1. tetragonal Na4SF3 (I4/mmm, no. 139): ML-DFT-r2SCAN predicted band gap 1.75 eV